Estimates, from a fitted model

For each compound: ML-estimated total thermal conductivity [W/(m K)]; ML-estimated Debye temperature θ_D [K]; ML-estimated maximum zone-centre phonon frequency [cm⁻¹]; ML-estimated linear thermal expansion coefficient [10⁻⁶/K]; ML-estimated formation enthalpy [eV/atom]
BaSnS3 = 1.0 270 340 13.8 -1.4
ZrCoAs = 7.8 440 300 9.7 -0.9
Sr₄ErLa₃O₁₀ = 1.1 380 610 11.5 -3.5
RbMo₃H₃F₄ = 4.1 290 1700 17.8 -1.4
IrSi₂ (P6₂22, #180) = 38 300 350 8.0 -0.50
RbY(WO₄)₂ = 2.8 320 920 10.2 -2.7
TmNiAs (F4̄3m, #216) = 3.1 340 210 11.8 -1.1
RbAg₅Te₃ = 0.19 140 170 27.6 -0.34
Ge₀.₂₂Sn₀.₇₈Sb₄Te₇ = 0.71 170 160 18.8 -0.17
Cd2Ge = 12 230 140 18.5 0.01
La₂Bi₂WO₉ = 1.1 310 820 9.7 -2.5
CaCu2P2 = 19 360 350 15.7 -0.68
BrF = 1.3 140 490 45.7 -0.58
Al₂Fe = 9 600 430 13.5 -0.30
Ni₃Ag₂SnO₆ = 3.5 350 620 10.0 -1.2
Zr0.91Y0.09O1.926 = 3.2 550 740 9.0 -3.8
KAg9Te5 (R-3c) = 0.22 140 180 24.7 -0.23
YbPdAl = 27 230 290 13.7 -0.8
Mg(AlTe₂)₂ = 2.3 200 340 9.3 -0.75
BaAsP₂ = 1.5 250 430 12.2 -0.76
Zn₀.₇₃Fe₀.₂₇Se = 3.6 260 240 8.4 -0.73
SrCu₂SnSe₄ = 0.9 220 250 12.9 -0.8
K₂WO₃S = 1.3 200 930 30.5 -2.0
Zr₁.₁₂Ir₀.₉₃₁Co₀.₀₄₉Sb₀.₉ = 7.0 290 230 7.2 -1.0
NaCaF3 = 3.7 460 420 24.6 -3.7
LaSn8W4 = 4.7 270 240 10.6 -0.10
CuSeS (Pa-3) = 18 300 380 14.5 -0.18
Sn₂SH₆ = 3.3 180 2500 23.3 0.04
Ga₂Fe = 3.2 400 290 17.6 -0.16
CdGe₂ = 21 230 200 16.9 0.08
HgSe3Ta = 0.76 170 260 14.5 -0.62
BaAl₂GeSe₆ = 0.69 220 400 11.2 -1.2